Estimates for ideal, clean interfaces

Within ML-r2SCAN+rVV10, the Pca2<sub>1</sub> HfO<sub>2</sub> (100)/P6<sub>3</sub>mc AlN (10-10) interface is found to have a W<sub>sep</sub> of 2.26 J/m².

the Im-3m Ta (111)/P6<sub>3</sub>/mmc MoS<sub>2</sub> (0001) interface was studied in ML-r2SCAN+rVV10 (remark: this method failed a lab check: work of separation), where its W<sub>sep</sub> equals 1.69 J/m².

Within ML-r2SCAN+rVV10, the Pm-3m CsAu (110)/P6<sub>3</sub>/mmc InGaO<sub>3</sub> (0001) interface is found to have a W<sub>sep</sub> of 0.65 J/m².

the Ama2 Sr<sub>2</sub>SnS<sub>4</sub> (100)/Fm-3m ZrO<sub>2</sub> (110) interface was studied in ML-r2SCAN+rVV10, where its W<sub>sep</sub> equals 0.83 J/m².

Ag (111) in contact with baddeleyite-type HfO<sub>2</sub> (−111) was studied in ML-r2SCAN+rVV10 (remark: this method failed a lab check: a work of adhesion's change between two substrates), where its W<sub>sep</sub> equals 0.76 J/m².

Within ML-r2SCAN+rVV10, the Fd-3m YPt<sub>2</sub> (100)/Pnma Cr<sub>3</sub>C<sub>2</sub> (001) interface is found to have a W<sub>sep</sub> of 3.48 J/m².

Within ML-r2SCAN+rVV10, Pm-3m VTc(100) on Pm-3n V3Sb(100) is found to have a W<sub>sep</sub> of 5.1 J/m².

the P6<sub>3</sub>/mmc Ti<sub>2</sub>AlC (0001)/Pm-3m Cu<sub>3</sub>Au (100) interface was studied in ML-r2SCAN+rVV10, where its W<sub>sep</sub> equals 4.38 J/m².

the P6<sub>3</sub>/mmc Cd (10-10)/P6/mmm FeSn (0001) interface was studied in ML-r2SCAN+rVV10, where its W<sub>sep</sub> equals 1.86 J/m².

the R32 Ni<sub>3</sub>S<sub>2</sub> (01-12)/F-43m NbFeSb (110) interface was studied in ML-r2SCAN+rVV10 (remark: this method failed a lab check: work of separation), where its W<sub>sep</sub> equals 2.64 J/m².

Within ML-r2SCAN+rVV10, Fd-3m LaRu2(111) on P-31m SrSb2O6(11-20) (remark: this method failed a lab check: work of separation) is found to have a W<sub>sep</sub> of 3.07 J/m².

CuAu (101) in contact with ZrN (110) was studied in ML-r2SCAN+rVV10 (remark: this method has passed no lab check, and failed one on pairs that react), where its W<sub>sep</sub> equals 2.82 J/m².

K (110) in contact with LaGaO<sub>3</sub> (010) was studied in ML-r2SCAN+rVV10 (remark: this method failed a lab check: a work of adhesion's change between two substrates), where its W<sub>sep</sub> equals 1.69 J/m².

Within ML-r2SCAN+rVV10, Ce(001) on SiC(10−10) (4H structure) (remark: this method failed its lab check) is found to have a W<sub>sep</sub> of 3.54 J/m².

the Pm-3m SmRh (100)/Pm-3m TmMg (100) interface was studied in ML-r2SCAN+rVV10, where its W<sub>sep</sub> equals 3.81 J/m².

the Pm-3m TmMg (110)/R-3 CaSnO<sub>3</sub> (01-12) interface was studied in ML-r2SCAN+rVV10 (remark: this method failed a lab check: work of separation), where its W<sub>sep</sub> equals 2.85 J/m².